GeCo7 (I-42m) was studied in ML-HSE06, where its enthalpy of formation equals -0.02 eV per atom.
Within ML-r²SCAN, cubic scandium monohydride (Pm-3m, No. 221) is found to have an intrinsic resistivity at 300 K of 24.2 μΩ·cm.
Within ML-r²SCAN+rVV10 with HSE06 band edges, R-3m MgAl2Se4(0001) on Pnma YAlO3(110) is found to have a valence band step from YAlO3 to MgAl2Se4 of 2.09 eV.
Within ML-r²SCAN, Pr3GaPt5 (C2/m) (remark: without LO-TO splitting) is found to have a highest Γ-point phonon frequency of 221 cm-1.
Vac_Y in triclinic yttrium hafnium oxide Y4Hf3O12 (P-1, No. 2) was studied in ML-HSE06 (remark: further charges may be stable), where its (+1/0) donor level above the valence band equals 1.30 eV.
Within ML-r²SCAN, the Y impurity in Co at T = 900 K is found to have a grain-boundary segregation free energy ΔG_seg of -1.48 eV.
CaC4O4 (I4/mcm) was studied in ML-r²SCAN, where its hole effective mass equals 2.64 m_e.
Within ML-r²SCAN+rVV10, amorphous In84Co16 oxide (remark: a learned potential made the glass) is found to have an energy of formation of -1.79 eV per atom.
Within ML-r²SCAN+rVV10, bilayer ScAgP2Te6 (remark: this method failed a lab check) is found to have a work of separation of 0.283 J/m^2.
Within ML-PBEsol+U, Ba3BiFeTi3O12 (R3m) (remark: without LO-TO splitting) is found to have a highest Γ-point phonon frequency of 778 cm-1.
Within ML-r²SCAN+rVV10, monoclinic sodium scandium titanium sulfide Na2ScTiS4 (P2/m, No. 10) is found to have a K0 of 62 GPa.
Se_Pt in monoclinic PtSeS (P21/c, No. 14) was studied in ML-r²SCAN+rVV10 with HSE06 band edges (remark: further charges may be stable), where its (0/-1) acceptor level above the valence band equals 1.27 eV.